Values estimated by a neural network for real and hypothetical materials (not calculations)

When a triclinic RaCa2Si3O9(001) slab in P-1 (from the bulk band edges) is calculated with ML-r²SCAN, the VBM depth below vacuum is 5.9 eV. We ran ML-r2SCAN+rVV10 on rhombohedral Ru3Te4 in R-3m (remark: without LO-TO splitting) and found that its maximum zone-center phonon frequency (no LO-TO splitting) is 221 1/cm.